Estimated by a model fitted to DFT

| crystal | space group | case | functional | remark | result |
|---|---|---|---|---|---|
| β-Si3N4 | - | Ga on Si's site next to P on N's site | surrogate HSE06 | shallow levels aren't counted | transition level above valence band (+1/0) 1.47 eV |
| monoclinic HfO2 | - | Li interstitial immediately neighbouring the N interstitial | surrogate HSE06 | shallow levels aren't counted | 0/-2 level relative to the VBM 3.43 eV |
| zinc-blende InP | - | one Cl atom in an interstitial position directly beside Al substituting for In | estimated HSE06 | shallow levels aren't counted | location of ε(+1/-1) above the valence band edge 0.89 eV |
| silicon | - | interstitial Fe next to an interstitial Na atom | estimated HSE06 | shallow levels aren't counted | transition level above valence band (+2/+1) 0.33 eV |
| C-type Y2O3 | - | Cl_O substitutional defect and a single Hf atom replacing Y side by side | estimated HSE06 | shallow levels aren't counted | thermodynamic +4/+2 level above the valence band 0 eV |
| 4H-SiC | - | As at a site normally held by Si in the first coordination shell of one Li atom in place of a host C atom | surrogate HSE06 | shallow levels aren't counted | E(+2/+1) − E_VBM 0.46 eV |
| HfZrO4 | Pc | Zn_Zr-F_i pair, an ordered alloy | ML-predicted HSE06 | shallow levels aren't counted | thermodynamic charge transition level (0/-1) from the valence band 1.01 eV |
| orthorhombic Si2N2O | - | Te on N's site next to a vacancy of Si | estimated HSE06 | shallow levels aren't counted | transition level above valence band (-1/-2) 4.21 eV |
| alpha-quartz GeO2 | P3121 | C in place of one Ge atom next to substitutional P on the Ge sublattice | surrogate HSE06 | shallow levels aren't counted | transition level above valence band (+2/+1) 0.22 eV |
| wurtzite AlN | - | nearest-neighbor pair of Sn on the Al site and an As_N substitution | ML-estimated HSE06 | shallow levels aren't counted | location of ε(+3/+2) above the valence band edge 0.14 eV |
| zinc-blende ZnS | - | Ge_Zn-W_Zn complex | ML-predicted HSE06 | shallow levels aren't counted | transition level above valence band (0/-1) 3.08 eV |
| zinc-blende GaAs | - | Nb occupying one Ga site as a nearest neighbour of a single Ni atom replacing Ga | ML-HSE06 | shallow levels aren't counted | ε(+1/0) − E_V 0.63 eV |